Surrogate-model predictions for real and hypothetical materials (not first-principles results).

formula & space group & theory & absorptive part of the interband relative permittivity at 1.25 eV \\
\hline
YAgBi$_2$ & P4/nmm & ML-r²SCAN+rVV10 & 18.3 \\
Ba$_2$SrSi$_2$ & P4/mbm & ML-DFT-r2SCAN & 11.5 \\
SrLa$_2$Si$_{20}$SnTe$_2$ & Imm2 & ML-DFT-r2SCAN & 12.3 \\
La$_4$NbFeRu$_2$ & Fm$\bar{3}$m & ML-DFT-r2SCAN & 37.6 \\
SrCa$_2$Zn$_{36}$ & P$\bar{3}$m1 & ML-DFT-r2SCAN & 49.1 \\
ScCaCu$_2$Se & P4/mmm & ML-DFT-r2SCAN & 11.3 \\
TiCoMo$_2$ & F$\bar{4}$3m & ML-DFT-r2SCAN & 44.0 \\
MgFeCu2P2 & P63/mmc & ML-DFT-r2SCAN & 19.0 \\